Machine-learning estimates, not calculations

Within ML-estimated r2SCAN, Sb(i) in charge state +1 in rock-salt MgO is found to have a migration barrier of 0.84 eV.